Rough figures, taken from calculations and perturbed at random.

Density functional theory with approximate DFT (r2SCAN) puts the barrier to long-range migration in three dimensions for hafnium interstitial migration in zinc-blende ZnS (F-43m, doubly positive) at 0.47 eV.
With approximate hybrid DFT (HSE06), the energy of partitioning from GaAs into In0.25Ga0.75As for the Zn-for-Ga or Zn-for-In substitution at the heterointerface of In0.25Ga0.75As on (001)-oriented GaAs (1.56 × 10¹⁴ atoms per square centimeter) is about -0.2 eV.
Within the approximate HSE06 + spin-orbit coupling approximation, the valence band lineup (first layer measured from the second layer) for the ZnS0.1875Se0.5Te0.3125/Zn0.625Cd0.375S0.375Se0.625 heterojunction, strained to GaAs (001) takes the value 0.37 eV.
For ruthenium interstitial migration in polar orthorhombic hafnium oxide (Pca21, singly positive, unpaired electrons: 1), approximate hybrid DFT (HSE06) gives the migration energy along [0 0 1] as 2.0 eV.
